However they are worded, all statements below give machine-learned estimates of the named method's results, not calculations or measurements. Some random noise has been added.

Our ML-HSE06 estimate of the binding energy (cost of moving the two defects far apart, all species neutral) for one Be atom in place of a host Si atom with Pt on a host lattice site as its nearest neighbour in silicon is 0.6 eV.
In the ML-r2SCAN description of S at a site normally held by Si at the interface between HfGe2 and Si(110) (remark: an idealized interface), the minimum segregation energy (interface minus semiconductor interior, at the most favourable site) is -2.9 eV.
Evaluating the pair dissociation energy (energy needed to split the neutral pair into isolated neutral defects) for the nearest-neighbour configuration of F on the O sublattice and Na substituting for Ge in GeO2 (P42/mnm) with ML-HSE06 gives 4.5 eV.
According to ML-HSE06, the sequential binding energy (energy with which the preformed neutral cluster holds one further neutral interstitial) for a vacant site bordered by four As in substitutional positions in germanium with the Nb interstitial attached equals about 1.8 eV.
Applied to Pd(111)/MoC(10-10) (tungsten carbide structure) with 7.3e14 atoms/cm² of C between film and substrate (remark: not checked against measurements), ML-r2SCAN gives the relaxed work of adhesion as 2.7 J/m².
When the S-on-O substitution and the Zn_Be substitutional defect on neighbouring sites in wurtzite BeO is treated with ML-HSE06, the pair dissociation energy (energy needed to split the neutral pair into isolated neutral defects) is about 1.2 eV.
